{"formula": "ZnAlBS4", "sg": "#82", "case": "S(i) defect, in the growth that favours it most", "xc": "ML-r2SCAN with HSE06 band edges", "remark": "further charges may be stable", "defect formation enthalpy with the Fermi energy at midgap [eV]": 2.46}
{"formula": "C2/c CaAl4O7(11-1) on Pnma NiSi(001)", "xc": "ML-r2SCAN+rVV10", "remark": "this method failed a lab check", "ideal work of separation [J/m2]": 1.85}
{"formula": "Al0.5625Ga0.4375P/In0.25Al0.75As0.6875Sb0.3125 heterostructure on Al0.8125Ga0.1875P(001)", "xc": "ML-HSE06 with spin–orbit coupling", "remark": "this method failed a lab check", "CBM of the second layer relative to the first layer [eV]": -0.22}
{"formula": "orthorhombic YGe3(010) on Sr3PN(100) [Pnma]", "xc": "ML-r2SCAN+rVV10 with HSE06 band edges", "remark": "this method failed a lab check", "Schottky barrier to the conduction band [eV]": 1.09}
{"formula": "monolayer HfS2 on VN(100)", "xc": "ML-r2SCAN+rVV10 with HSE06 band edges", "remark": "this method failed a lab check", "Schottky barrier to the conduction band [eV]": 0.26}
{"formula": "BaAl2O4", "sg": "#40", "case": "neutral V(O) defect, O-rich", "xc": "ML-r2SCAN meta-GGA", "formation enthalpy [eV]": 6.36}
{"formula": "Rb3GaO2", "sg": "P41212", "xc": "ML-r2SCAN meta-GGA", "hole effective mass [m_0]": 2.62}
{"formula": "In0.75Ga0.25As/Al0.6875Ga0.3125Sb heterostructure on In0.25Al0.75Sb(001)", "xc": "ML-HSE06 with spin–orbit coupling", "remark": "this method failed a lab check", "VBM of the first layer relative to the second layer [eV]": -0.10}